Learned estimates of DFT results for possibly hypothetical materials (not first-principles results).

When the Bi24 C13(0001) surface in P-3, No. 147 is calculated with ML-r2SCAN meta-GGA, the adsorption energy of F by r2SCAN is -0.3 eV.
We ran ML-RPBE on the Ag7 As6 Mg4(111) surface in Im-3m, No. 229 and found that its adsorption energy of CH3 by RPBE is 0.8 eV.
We ran ML-r2SCAN meta-GGA on the Ni3 V2(011) surface in Immm, No. 71 and found that its adsorption energy of O by r2SCAN is -2.2 eV.
We ran an ML model of the study of adsorption in HSE06+D4 (starting from r2SCAN's structures) on the C1 O3 Sr1(010) surface in Cm, No. 8 and found that its adsorption energy of OH by HSE06+D4 is 1.6 eV.
When the As2 Cu2 Sm1(110) surface in I4/mmm, No. 139 is calculated with ML-RPBE, the adsorption energy of H by RPBE is 0.0 eV.
When the Cd1 F7 Tl1 Zr1(111) surface in Cmcm, No. 63 is calculated with ML-RPBE, the adsorption energy of H by RPBE is 1.1 eV.
We ran an ML model of the study of adsorption in HSE06 (starting from r2SCAN's structures) on the Cr3 S8 Ta1(0001) surface in R-3m, No. 166 and found that its adsorption energy of F by HSE06 is 1.2 eV.
We ran ML-r2SCAN meta-GGA on the ordered Mg0.5Zn0.5In(10-11) surface in R3, No. 146 and found that its adsorption energy of CO by r2SCAN is -0.5 eV.
We ran ML-r2SCAN meta-GGA on the Mg2 Pd9 V1(001) surface in P4/mmm, No. 123 and found that its adsorption energy of F by r2SCAN is -0.5 eV.
We ran an ML model of the study of adsorption in HSE06+D4 (starting from r2SCAN's structures) on the Bi2 O9 Sr1 Ta2(100) surface in Cmc21, No. 36 and found that its adsorption energy of H by HSE06+D4 is 0.0 eV.
When the As6 Au4 Cu1 Rh6(111) surface in Im-3m, No. 229 is calculated with ML-RPBE, the adsorption energy of CH3 by RPBE is 1.0 eV.
When the Bi1 O4 V1(112) surface in Cmcm, No. 63 is calculated with an ML model of the study of adsorption in HSE06+D4 (starting from r2SCAN's structures), the adsorption energy of H by HSE06+D4 is -0.3 eV.
We ran ML-RPBE on the As3 Ga1 Hf2(001) surface in P-4m2, No. 115 and found that its adsorption energy of H by RPBE is -0.2 eV.
We ran an ML model of the study of adsorption in HSE06 (starting from r2SCAN's structures) on the O3 Ti1 Zn1(0001) surface in R-3, No. 148 and found that its adsorption energy of F by HSE06 is 2.1 eV.
When the Fe3 Pd1(110) surface in Pm-3n, No. 223 is calculated with ML-RPBE, the adsorption energy of N by RPBE is -0.6 eV.
When the Hf4 N4 Sc1(110) surface in C2, No. 5 is calculated with ML-r2SCAN meta-GGA, the adsorption energy of CO by r2SCAN is -3.3 eV.
When the Ba3 Mn2 O8(0001) surface in R-3m, No. 166 is calculated with an ML model of the study of adsorption in HSE06 (starting from r2SCAN's structures), the adsorption energy of H by HSE06 is -0.5 eV.
We ran ML-r2SCAN meta-GGA on the (110) surface of InGa7Rh in I4/mmm and found that its adsorption energy of Cl by r2SCAN is -1.1 eV.
We ran ML-r2SCAN meta-GGA on the B6 Mg2 Ni20 W1(331) surface in Fm-3m, No. 225 and found that its adsorption energy of H by r2SCAN is -0.8 eV.
When the orthorhombic SrTcO3(100) surface is calculated with ML-RPBE, the adsorption energy of CO by RPBE is -1.1 eV.
When the Sb6 Sr3 Th2 Tm3(100) surface in Amm2, No. 38 is calculated with ML-RPBE, the adsorption energy of OH by RPBE is -2.2 eV.
We ran ML-RPBE on the (11-20) surface of Ni2Zr2Ge in P3m1 and found that its adsorption energy of HCOO by RPBE is -3.0 eV.
We ran ML-RPBE on the Nb2 Se3(10-1) surface in P21/m, No. 11 and found that its adsorption energy of O by RPBE is 0.3 eV.
When the Mo1 N24 Ta3 W12(10-10) surface in P63/mcm, No. 193 is calculated with ML-RPBE, the adsorption energy of CH3 by RPBE is -0.3 eV.
When the In2 Se1 Te2(010) surface in Imm2, No. 44 is calculated with an ML model of the study of adsorption in HSE06 (starting from r2SCAN+rVV10's structures), the adsorption energy of O by HSE06 is 2.1 eV.
We ran ML-RPBE on the Bi3 O9 Re2(11-1) surface in C2/m, No. 12 and found that its adsorption energy of O by RPBE is 0.4 eV.
When the P1 Ta1(111) surface in Cmcm, No. 63 is calculated with an ML model of the study of adsorption in HSE06 (starting from r2SCAN's structures), the adsorption energy of S by HSE06 is -1.8 eV.
When the (010) surface of CaIn5Bi2 in Pbam is calculated with ML-r2SCAN meta-GGA, the adsorption energy of F by r2SCAN is -1.3 eV.
We ran ML-r2SCAN meta-GGA on the (001) surface of CoAsTe in Pbca and found that its adsorption energy of H by r2SCAN is -0.2 eV.
When the (111) surface of Ni8Mg2N3 in Cmmm is calculated with an ML model of the study of adsorption in HSE06+D4 (starting from r2SCAN's structures), the adsorption energy of CH3 by HSE06+D4 is 0.0 eV.
When the Co4 O4 Ru1(101) surface in I-42m, No. 121 is calculated with an ML model of the study of adsorption in HSE06+D4 (starting from r2SCAN+rVV10's structures), the adsorption energy of H by HSE06+D4 is -0.8 eV.
When the Mg1 Rh2 Sn2(0001) surface in P-3m1, No. 164 is calculated with ML-RPBE, the adsorption energy of H by RPBE is -0.2 eV.